ML-hybrid DFT (HSE06) predicts that ZnWCl₆ in #163 has a predicted band-gap energy of 1.31 eV. ML-HSE06 with spin-orbit coupling predicts that Sc₃Sb₂ in #62 has a predicted band-gap energy of 0.00 eV. ML-hybrid DFT (HSE06) predicts that KYb(BH4)4 in C2/c has a predicted band-gap energy of 4.52 eV. ML-hybrid DFT (HSE06) gives Ba₄Sr₄As₅At in #8 a predicted band-gap energy of 1.68 eV. ML-hybrid DFT (HSE06) gives LiTl₂USe₄ in #10 a predicted band-gap energy of 1.14 eV. ML-hybrid DFT (HSE06) predicts that Ca3CdNi4Ge8O24 in Cc has a predicted band-gap energy of 3.97 eV. ML-hybrid DFT (HSE06) gives CdCu₃Ni₂Se₄S₂ in #62 a predicted band-gap energy of 0.00 eV. ML-hybrid DFT (HSE06) predicts that Mg₄Ga₇Sn₄BO₂₄ in #2 has a predicted band-gap energy of 4.13 eV. ML-G0W0 with spin-orbit coupling predicts that Sr3MnO5 in Immm has a predicted band-gap energy of 2.73 eV. ML-hybrid DFT (HSE06) predicts that Gd₃SrAlSi₃O₁₀N₂ in #88 has a predicted band-gap energy of 4.40 eV. ML-hybrid DFT (HSE06) gives Ge₃As₂O₉ in #176 a predicted band-gap energy of 5.23 eV. ML-hybrid DFT (HSE06) gives Na₂MnCrO₆ in #2 a predicted band-gap energy of 2.11 eV. ML-hybrid DFT (HSE06) gives Rb3Na3Pd2Pt2O12 in R-3 a predicted band-gap energy of 0.17 eV. ML-hybrid DFT (HSE06) predicts that CuMnP₂Se₆ in #1 has a predicted band-gap energy of 0.10 eV. ML-hybrid DFT (HSE06) predicts that Ba₂Li₆SmHoO₈ in #5 (remark: 4f levels left out) has a predicted band-gap energy of 5.08 eV. ML-hybrid DFT (HSE06) predicts that Tl₂VO(As₂O₇) in #62 has a predicted band-gap energy of 3.59 eV. ML-hybrid DFT (HSE06) predicts that YbRu₂Al₁₀ in #63 has a predicted band-gap energy of 0.00 eV. ML-hybrid DFT (HSE06) predicts that NiCaFeTe₃ in #11 has a predicted band-gap energy of 0.00 eV. ML-hybrid DFT (HSE06) predicts that C₁₀H₁₆B₂N₂O₂ in #15 has a predicted band-gap energy of 5.04 eV. ML-hybrid DFT (HSE06) predicts that CaTiF6 in Fm-3m has a predicted band-gap energy of 7.19 eV. ML-hybrid DFT (HSE06) predicts that CsLa₂Ti₂TaO₁₀ in #99 has a predicted band-gap energy of 3.61 eV. ML-hybrid DFT (HSE06) predicts that K₇TlPd₄I₁₆Cl₈ in #5 has a predicted band-gap energy of 1.16 eV. ML-hybrid DFT (HSE06) predicts that Li₂PtTeO₆ in #146 has a predicted band-gap energy of 3.79 eV. ML-hybrid DFT (HSE06) predicts that Ag₃Y₃TiS₈ in #166 has a predicted band-gap energy of 1.78 eV. ML-hybrid DFT (HSE06) predicts that TlYGeSe3 in P21/m has a predicted band-gap energy of 1.32 eV. ML-hybrid DFT (HSE06) gives SrMgMnTe₃ in #63 a predicted band-gap energy of 2.10 eV. ML-hybrid DFT (HSE06) gives BiGaS3 in P21/m a predicted band-gap energy of 1.92 eV. ML-hybrid DFT (HSE06) predicts that Cs₅Na₁₅Y₆Bi₄Te₂₅ in #63 has a predicted band-gap energy of 1.69 eV. ML-DD-r2SCANH gives LuGa₃O₆ in #142 a predicted band-gap energy of 5.69 eV. ML-hybrid DFT (HSE06) predicts that In₅Se₅Cl in #22 has a predicted band-gap energy of 1.29 eV. ML-hybrid DFT (HSE06) predicts that Sc3RhPd2Sn3 in P-4m2 has a predicted band-gap energy of 0.00 eV. ML-hybrid DFT (HSE06) gives SiInF₆ in #2 a predicted band-gap energy of 3.86 eV.